Output of a DFT surrogate for known or invented materials (not calculations).

ML-r2SCAN+rVV10 predicts that a film of Ag₂SeO₄(111) (Fddd) on AuBr(001) (P4₂/ncm) has a dipole potential step across the interface of 0.72 eV. ML-r2SCAN+rVV10 gives Pnma CaSc2O4(001) on P21/c As2Se3(010) a dipole potential step across the interface of -0.43 eV. ML-r2SCAN+rVV10 predicts that a film of PdHg(101) (P4/mmm) on GeSe(001) (Pnma) has a dipole potential step across the interface of 0.33 eV. ML-r2SCAN+rVV10 predicts that a film of Ca₂Sn(100) (Pnma) on BaGeF₆(10-10) (R-3m) has a dipole potential step across the interface of -0.46 eV. ML-r2SCAN+rVV10 predicts that a film of Mg₂NF(001) (I4₁/amd) on NaYS₂(0001) (R-3m) has a dipole potential step across the interface of 1.31 eV. ML-r2SCAN+rVV10 predicts that a film of Li₃As(0001) (P6₃/mmc) on ScVO₄(101) (I4₁/amd) has a dipole potential step across the interface of -0.42 eV. ML-r2SCAN+rVV10 gives a film of Ba₂In₂O₅(100) (Ima2) on Cu₂ZnSiS₄(110) (Pmn2₁) a dipole potential step across the interface of -0.08 eV. ML-r2SCAN+rVV10 predicts that a film of CaAgP(10-10) (P-62m) on Ca₄P₂O(001) (I4/mmm), lattice match 2 has a dipole potential step across the interface of 0.90 eV. ML-r2SCAN+rVV10 predicts that Im-3m Mo(110) on Fm-3m MnS(100) has a dipole potential step across the interface of 1.29 eV. ML-r2SCAN+rVV10 gives a film of CdBr₂(0001) (P6₃mc) [4H polytype] on BaSrTi₂O₆(100) (I4mm) [perovskite (110)] a dipole potential step across the interface of -0.14 eV. ML-r2SCAN+rVV10 gives I4/mcm CoSn2(110) on P-3m1 CaZn2P2(0001) a dipole potential step across the interface of 0.20 eV. ML-r2SCAN+rVV10 gives a film of TlBiTe₂(10-14) (R-3m) on HfO₂(11-1) (P2₁/c) a dipole potential step across the interface of -0.18 eV.